Rough figures, taken from calculations and perturbed at random

Formula; Symmetry; Case; Functional; Remark; Result
β-Si3N4; P63/m; Mg_Si-V_N pair; approximate HSE06; -; binding energy (positive if they attract) (Mg_Si(-2) + v_N(-1) → Mg_Si–v_N(-3)) -0.31 eV
wurtzite AlN; -; S on N's site next to Ti on Al's site; approximate HSE06; -; binding energy (positive if they attract) (between neutral defects) 1.44 eV
4H-SiC; P63mc; Mg_Si-Mg_Si complex; approximate HSE06; Mg_Si–Mg_Si can rearrange into a lower defect; reaction energy gain for Mg_Si(-2) + Mg_Si(-1) → Mg_Si–Mg_Si(-3) -0.48 eV
HfZrO4; Pc; nearest-neighbour configuration of La substituting for Zr and the La_Hf substitutional defect, an ordered alloy; approximate HSE06; -; binding energy (Fermi level at mid-gap) -0.32 eV
diamond-cubic Ge; -; Bi_Ge-N_Ge pair; approximate HSE06; -; binding energy with pair and constituents neutral 1.97 eV
silicon; -; 1NN complex of the Se-on-Si substitution with a single B atom replacing Si; approximate HSE06; -; binding energy of the pair in charge state +1 0.66 eV
wurtzite ZnO; P63mc; complex of chlorine substituting for oxygen and tin on the zinc site; approximate HSE06; -; complex binding energy, Cl_O(+1) + Sn_Zn(+1) + e⁻ → Cl_O–Sn_Zn(+1) -0.12 eV
InGaZnO4; P2/m; vacant Ga site with the Al_Ga substitutional defect as its nearest neighbour, an ordered alloy; approximate HSE06; "Al_Ga–v_Ga can rearrange into a lower defect; v_Ga can rearrange into a lower defect"; binding energy (Fermi level at the conduction band's bottom) 0.23 eV
h-BN; P63/mmc; vacancy of B next to a vacancy of N; approximate HSE06; v_B can rearrange into a lower defect; energy released by the reaction v_B(-1) + v_N(0) → v_B–v_N(-1) 6.57 eV
anatase TiO2; -; Nb substituting for Ti next to Y on the Ti site; approximate HSE06; -; binding energy (Fermi level at mid-gap) 0.27 eV
SiGe, ordered as zinc blende (the real alloy is random); -; Sb on Si's site next to a vacancy of Si; approximate HSE06; "Sb_Si–v_Si(+1) can rearrange into a lower defect; Sb_Si–v_Si can rearrange into a lower defect"; fixed-charge binding energy for Sb_Si(+1) + v_Si(0) → Sb_Si–v_Si(+1) 0.22 eV
monoclinic HfO2; P21/c; Sc on Hf's site next to Ta on Hf's site; approximate HSE06; -; binding energy for all-neutral constituents 4.55 eV
cubic BAs; F-43m; single H interstitial next to H at an interstitial site; approximate HSE06; -; neutral-state association energy 2.42 eV
zinc-blende GaSb; -; Te at a site normally held by Sb and Si on the Sb sublattice side by side; approximate HSE06; -; binding energy for E_F pinned at the valence band's top -0.19 eV
bixbyite In2O3; -; Sn on In's site next to Sn on In's site; approximate HSE06; -; binding energy in the neutral charge state -1.28 eV
wurtzite GaN; -; Al occupying one Ga site immediately neighbouring the In-on-Ga substitution; approximate HSE06; -; binding energy, neutral complex from neutral partners 0.04 eV
2H-MoS2; P63/mmc; F in place of one S atom paired with a Nb_Mo substitution; approximate HSE06; -; binding energy (positive if they attract) (F_S(+1) + Nb_Mo(-1) → F_S–Nb_Mo(0)) 0.67 eV
α-quartz SiO2; -; S substituting for O directly beside the Si monovacancy; approximate HSE06; -; binding energy (positive if they attract) (Fermi level at mid-gap) 6.7 eV
sinoite (Si2N2O); -; O_N-V_N pair; approximate HSE06; "v_N(0) can rearrange into a lower defect; v_N can rearrange into a lower defect"; neutral-state association energy 2.79 eV
monoclinic ZrO2; -; nearest-neighbour configuration of Sc substituting for Zr and the H_i defect; approximate HSE06; -; defect-pair binding energy for Sc_Zr(-1) + H_i(-1) → Sc_Zr–H_i(-2) -0.3 eV
CuAu-I ordered InGaAs2; P-4m2; nearest-neighbor pair of the Ga vacancy and Zn in place of one Ga atom, an ordered alloy; approximate HSE06; "Zn_Ga–v_Ga(-1) can rearrange into a lower defect; Zn_Ga–v_Ga can rearrange into a lower defect; v_Ga can rearrange into a lower defect"; binding energy in the neutral charge state 0.3 eV
bulk 2H-WS2; -; nearest-neighbour configuration of the S monovacancy and substitutional Mo on the W site; approximate HSE06; -; binding energy at E_F = mid-gap -0.18 eV
rhombohedral perovskite LaAlO3; -; complex of Si on the Al site and a H atom at an interstitial site; approximate HSE06; -; binding energy associated with Si_Al(+1) + H_i(-1) → Si_Al–H_i(0) 0.5 eV
hexagonal GeO2; -; 1NN complex of F occupying one O site with the Hf_Ge substitutional defect; approximate HSE06; -; binding energy (positive if they attract) (between neutral defects) 0.62 eV